These calculated values have been blurred a little, so none is exact

hafnium orthosilicate (space group No. 141), Al_Si-Si_Hf complex
functional: approximate HSE06
remark: Al_Si–Si_Hf can rearrange into a lower defect
transition level above valence band (-1/-2): 5.83 eV